Surrogate-model predictions for real and hypothetical materials (not first-principles results)

ML-r2SCAN+rVV10 gives BaCrAuBi₂ [P2₁/m] a free-carrier plasma frequency of 2.92 eV.